None of the values below was calculated or measured; each is a machine-learned estimate of what the named method would yield. Some random noise has been added.

Within the ML-predicted r2SCAN approximation, the segregation energy (energy change on moving the dopant from inside the semiconductor to its most stable interface site) for vanadium at an interstitial site at the interface of V3Si (A15) on Ge(001) (remark: an idealized interface) takes the value -3.0 eV.
The ML-predicted HSE06 prediction for the pair binding strength (energy by which the neutral pair lies below its separate neutral constituents) of one Sn atom in place of a host Si atom paired with the H_i defect at nearest-neighbour distance in SiGe, ordered as zinc blende (the real alloy is random) is 0.35 eV.
The value we adopt for the ML-predicted HSE06 neutral-pair binding energy (positive when the pair is more stable than its separate neutral parts) of Be on the Ge sublattice adjacent to the Sr_Ge substitutional defect in SiGe is about 1.20 eV.
The ML-predicted r2SCAN number for the dopant segregation energy (positive if the dopant prefers the semiconductor interior to every interface site) of a single Co interstitial where TiCr2 (relaxed from COD 1525361) meets Si(111) (remark: an idealized interface) is -2.37 eV.
Within the ML-predicted r2SCAN approximation, the work of separation (relaxed separated slabs minus the joined interface, per unit area, with the impurity on its preferred side) for Os(0001) bonded to C-ended WC(0001) (tungsten carbide structure) with 4.6 atoms of C per square nanometre in between (remark: not checked against measurements) takes the value 3.6 J/m2.
The table lists the ML-predicted r2SCAN dopant segregation energy for S on a host lattice site placed at the Ti (hcp)-on-Si(001) interface (remark: an idealized interface) as -2.45 eV.
